Neural-network predictions (not first-principles results):

Mg0.125Zn0.875O/Al0.125Ga0.875N on GaN(0001); ML-HSE06+SOC (remark: this method failed a lab check); electron barrier from the first layer into the second 0.33 eV
AlAs1−xPx (x = 0.9375)/AlxGa1−xP (x = 0.25) on a (001) AlAs0.8125Sb0.1875 substrate; ML-HSE06+SOC (remark: this method failed a lab check); electron barrier from the first layer into the second 0.20 eV
InxAl1−xAs (x = 0.875)/ZnTe on a (001) GaSb substrate; ML-HSE06+SOC (remark: this method failed a lab check); electron barrier from the first layer into the second 1.39 eV
InP/In0.3125Al0.5625Ga0.125As on a (001) InP substrate; ML-HSE06+SOC (remark: this method failed a lab check); electron barrier from the first layer into the second 0.32 eV
AlxGa1−xSb (x = 0.0625)/In0.8125Ga0.1875As0.875Sb0.125 on a (001) InP substrate; ML-HSE06+SOC (remark: this method failed a lab check); electron barrier from the first layer into the second -0.99 eV
AlAs0.9375P0.0625/AlAs0.6875P0.3125 on Ge(110); ML-HSE06+SOC (remark: this method failed a lab check); electron barrier from the first layer into the second -0.08 eV
InxAl1−xAs (x = 0.125)/GaAs1−xPx (x = 0.1875) on a (001) In0.8125Al0.1875As substrate; ML-HSE06+SOC (remark: this method failed a lab check); electron barrier from the first layer into the second -0.47 eV
InP/In0.75Al0.25As0.875Sb0.125 on a (001) InP substrate; ML-HSE06+SOC (remark: this method failed a lab check); electron barrier from the first layer into the second -0.13 eV